Estimated by a model fitted to DFT

## monoclinic HfO2 (P21/c), Nb atom occupying a Hf site paired with interstitial Li
ML-HSE06 results
pair binding energy (Nb_Hf(0) + Li_i(+1) → Nb_Hf–Li_i(+1)): 0.18 eV

## 4H-SiC, Al on C's site next to Sc on Si's site
ML-estimated HSE06 results
binding energy (positive if they attract) (Al_C(0) + Sc_Si(-1) → Al_C–Sc_Si(-1)): 0.3 eV

## alpha-Al2O3 (R-3c), 1NN complex of one W atom in place of a host Al atom with C occupying one Al site
surrogate HSE06 results
binding energy (Fermi level at mid-gap): 0.89 eV